Estimated by a model fitted to DFT

ML-predicted r²SCAN+rVV10 run on film of Al(111) on Li₂O(111) (remark: this method failed a lab check: work of separation) finished: ideal work of separation (W_sep) = 0.65 J m⁻²
ML-predicted r²SCAN+rVV10 run on film of Ru₅Si₃(110) on NiSi(001) finished: ideal work of separation (W_sep) = 4.2 J m⁻²
ML-predicted r²SCAN+rVV10 run on film of LaYO₃(100) on rhombohedral MoS₂(0001) finished: ideal work of separation (W_sep) = 0.5 J m⁻²
ML-predicted r²SCAN+rVV10 run on film of bcc W(100) on NbTe₄(100) finished: ideal work of separation (W_sep) = 2.62 J m⁻²
ML-predicted r²SCAN+rVV10 run on film of LaCd(100) on Ca₄Bi₂O(001) (remark: this method failed a lab check: work of separation) finished: ideal work of separation (W_sep) = 0.88 J m⁻²
ML-predicted r²SCAN+rVV10 run on film of Na(110) on CoGe(110) finished: ideal work of separation (W_sep) = 1.51 J m⁻²
ML-predicted r²SCAN+rVV10 run on PtSi(111) (MnP structure)/Rh(111) interface (remark: this method has passed no lab check, and failed one on pairs that react) finished: separation work = 3.84 J m⁻²
ML-predicted r²SCAN+rVV10 run on film of Ir₂Si(001) on TmAu(100) finished: ideal work of separation (W_sep) = 4.08 J m⁻²
ML-predicted r²SCAN+rVV10 run on Im-3m Ta(100) on Pmc21 AlGaN2(110) [wurtzite (10-10)] (remark: this method failed a lab check: work of separation) finished: ideal work of separation (W_sep) = 2.99 J m⁻²
ML-predicted r²SCAN+rVV10 run on HfO₂(001) (tetragonal zirconia structure)/Tl(0001) interface (remark: this method failed a lab check: a work of adhesion's change between two substrates) finished: separation work = 0.46 J m⁻²
ML-predicted r²SCAN+rVV10 run on film of LiPd(0001) on Y₃Ge₄(001) finished: ideal work of separation (W_sep) = 2.62 J m⁻²
ML-predicted r²SCAN+rVV10 run on film of TaO₂(110) on Sn₂S₃(001) (remark: this method failed a lab check: work of separation) finished: ideal work of separation (W_sep) = 0.74 J m⁻²
ML-predicted r²SCAN+rVV10 run on film of YCuS₂(001) on AgAuF₄(112) finished: ideal work of separation (W_sep) = 0.72 J m⁻²
ML-predicted r²SCAN+rVV10 run on film of Ir₃Si(101) on cubic ZrO₂(111) (remark: this method failed a lab check: work of separation) finished: ideal work of separation (W_sep) = 1.37 J m⁻²
ML-predicted r²SCAN+rVV10 run on film of BaAg₅(10-10) on CrO₂(100) finished: ideal work of separation (W_sep) = 2.33 J m⁻²
ML-predicted r²SCAN+rVV10 run on film of Zr(10-10) on PdCu₃(100) finished: ideal work of separation (W_sep) = 3.91 J m⁻²